Estimates, from a fitted model

# ML-estimated work function [eV]; ML-estimated energy of formation [eV/atom]; ML-estimated temperature of fusion [K]; ML-estimated highest zone-centre phonon frequency [cm-1]; ML-estimated thermal conductivity κ [W/(m K)]
LiCs<sub>2</sub>Br<sub>3</sub>: 3.6 -2.02 780 180 0.54
V2InSiTe5: 4.7 -0.40 1100 420 0.96
KCl<sub>0.27</sub>Br<sub>0.73</sub>: 3.8 -2.10 980 140 2.92
Cu<sub>0.8</sub>Co<sub>0.2</sub>: 4.7 0.07 1200 270 78
Mg<sub>3</sub>Ru<sub>0.15</sub>P<sub>1.85</sub>: 4.2 -0.77 1600 380 3.13
SnNi<sub>2</sub>: 4.7 -0.23 1300 250 29.7
Al<sub>3</sub>Lu<sub>5</sub>: 3.5 -0.43 1500 280 6.1
O2Co7: 4.5 -0.39 1500 440 14.2
Sn<sub>6</sub>La: 4.1 -0.36 860 150 20.5
Ru<sub>16</sub>H<sub>17</sub>: 4.8 0.05 1400 850 54
AlAgSiS<sub>4</sub> (space group I-4, no. 82): 5.6 -0.89 1200 540 0.91
GaBe<sub>6</sub>LiSiC<sub>3</sub>: 4.2 -0.27 1800 820 14.5
La<sub>0.51</sub>Ca<sub>0.49</sub>B<sub>6</sub>: 2.8 -0.46 2700 1100 40.7
OBr<sub>6</sub>NSnCl<sub>3</sub>: 5.5 -0.39 300 1100 0.66
BrSi<sub>2</sub> (space group Fm-3m, no. 225): 4.5 -0.36 910 490 8.1
InSiTe: 4.7 -0.27 970 410 5.8
Gd<sub>2</sub>Ni: 3.0 -0.26 1100 170 6.0
LaAl0.1172B5.7428: 2.9 -0.54 2900 1200 95
CrSb<sub>3</sub>Rh: 4.6 -0.28 1200 250 3.32
WAu: 4.8 0.19 2000 170 40.1
ScP<sub>0.9</sub>Sb<sub>0.1</sub>S<sub>4</sub>: 5.3 -1.09 1100 610 2.32
La4NaS2Se: 2.6 -1.79 1900 250 10.7
KSbP<sub>2</sub>Te<sub>6</sub>: 4.8 -0.24 700 380 0.62
NaNiPO4: 4.7 -2.23 1500 1100 3.81
Lu<sub>2</sub>Ni: 3.1 -0.37 1200 190 5.8
AgBi(PTe3)2: 5.1 -0.08 750 380 0.95
TlRbGe<sub>2</sub>Se<sub>3</sub>: 4.2 -0.56 740 260 0.498
FeBi<sub>2</sub>Te<sub>4</sub>: 4.6 -0.18 870 160 1.38
Sn<sub>4</sub>P<sub>1.68</sub>As<sub>0.97</sub>: 4.6 -0.14 750 230 17.3
RhBa: 2.2 -0.25 1200 250 9.1
Zr<sub>2</sub>Ni<sub>0.25</sub>Fe<sub>0.75</sub>: 3.6 -0.23 1300 220 8.1
As<sub>3</sub>O<sub>4</sub>: 5.2 -1.34 600 810 2.58